Surrogate-model predictions for materials that may not exist

[ML-r²SCAN with HSE06 band edges] Hf5Sn3 on BP(001) (remark: this method failed a lab check): Schottky barrier height for electrons = 0.98 eV
[ML-r²SCAN+rVV10 with HSE06 band edges] pyrochlore Ca2Ta2O7(110)/α-CdP2(100) heterojunction: valence band offset Ev(Ca2Ta2O7) − Ev(CdP2) = -1.50 eV
[ML-r2SCAN meta-GGA] ZnAsN2 (P63/mmc): K0 = 145 GPa
[ML-r2SCAN meta-GGA] orthorhombic DyVZn3Cu3O12 (Imm2): K0 = 160 GPa
[ML-r²SCAN+rVV10] amorphous Sn73W27 oxide (remark: a learned potential made the glass): elastic modulus = 95 GPa
[ML-r²SCAN+rVV10 with HSE06 band edges] tetragonal NbO2(100)/orthorhombic CsS(011) heterojunction: valence band offset Ev(NbO2) − Ev(CsS) = 0.30 eV
[ML-r2SCAN meta-GGA] RuTa(PO4)3 (Cmcm): enthalpy of formation = -2.26 eV/atom
[ML-HSE06+D3] monoclinic Tl4In2O5 (P21/c): enthalpy of formation = -1.05 eV/atom